Estimated by a model fitted to DFT

crystal; space group; case; method; remark; result
polar orthorhombic hafnium oxide; Pca21, no. 29; Nb replacing Hf adjacent to S replacing O; surrogate HSE06; shallow levels aren't counted; trap level Et − Ev (3-/2-) 5.6 eV
4H-silicon carbide; P63mc, no. 186; Bi replacing Si adjacent to Mg replacing Si; ML-HSE06; -; binding energy of the complex (Fermi level at the conduction band minimum, positive if bound) -0.43 eV